formula	space group	case	functional	result
NaYBe2H8	No. 4	-	ML-r2SCAN meta-GGA	m_h* 1.87 m_0
Ca6Au5Ge	No. 65	(Ge_Au + Au_Ge) defect complex, charge: 0	ML-r2SCAN meta-GGA	E_f (close antisite pair) -0.02 eV